Values estimated by a neural network for materials that may not exist (not calculations)

ML-r²SCAN+rVV10 run on orthorhombic Ag1 Ca1 Cl1 S1 (Pnma, #62) finished: energy of formation = -1.66 eV per atom
ML-r2SCAN run on Nb6Ni5Ir (Immm) finished: bulk modulus = 220 GPa
ML-r2SCAN run on TiZn₃/germanium (110) Schottky contact finished: interface energy = 0.63 J/m²
ML-HSE06 with spin–orbit coupling run on AlₓGa₁₋ₓN (x = 0.75)/InₓAl₁₋ₓN (x = 0.25) interface (substrate: AlN(0001)) (remark: this method failed a lab check) finished: electron barrier from the first layer into the second = -1.03 eV
ML-r2SCAN run on triclinic Hf2 N4 V1 (P-1, #2) finished: mean linear thermal expansion at 300 K = 6.7 ppm/K
an ML model of a learned potential run on arsenic-antimony-tellurium-sulfur glass (12 at.% As, 20 at.% Sb, 55 at.% Te and 13 at.% S) finished: density = 5.50 g/cm³
ML-r²SCAN+rVV10 run on monoclinic Cl8 Cs1 Ge1 K1 Sr2 (P2₁/m, #11) finished: energy of formation = -2.31 eV per atom
ML-HSE06 run on amorphous As32S56Se12 (remark: a learned potential made the glass) finished: estimated gap without tail states = 2.59 eV